Estimated by a model fitted to DFT

compound	space group	system	theory	remark	result
rutile germanium oxide	-	nearest-neighbor Ni_Ge–C_Ge pair	estimated HSE	shallow levels aren't counted	(-/2-) thermodynamic transition level below the conduction band edge 1.84 eV
polar orthorhombic hafnium dioxide	Pca2₁, #29	nearest-neighbor Sc_Hf–B_Hf pair	ML-HSE	shallow levels aren't counted	(2-/3-) thermodynamic transition level below the conduction band edge 0.62 eV
m-zirconium oxide	-	nearest-neighbor Fᵢ–P_O pair	ML-predicted HSE	shallow levels aren't counted	(5+/4+) thermodynamic transition level below the conduction band edge 4.33 eV
theta-aluminium oxide	-	nearest-neighbor Y_Al–La_Al pair	ML-predicted HSE	shallow levels aren't counted	(2+/+) thermodynamic transition level below the conduction band edge 6.38 eV